Surrogate-model predictions

θ-aluminum(III) oxide, Cl-for-O substitution paired with a Ge-for-Al substitution (Cl_O–Ge_Al) | ML-estimated HSE06 | association energy for neutral pair from neutral constituents (isolated defects minus complex) 2.95 eV
monoclinic hafnium(IV) oxide, Ba-for-Hf substitution paired with a Re-for-Hf substitution (Ba_Hf–Re_Hf) | ML-estimated HSE06 (remark: shallow levels aren't counted) | double donor level (+2/+1) above Ev 0.72 eV
4H-SiC [P63mc], vanadium (V, which isn't a vacancy) on Si's site next to Zn on Si's site | ML-estimated HSE06 (remark: shallow levels aren't counted) | acceptor level (0/-1) below Ec 2.59 eV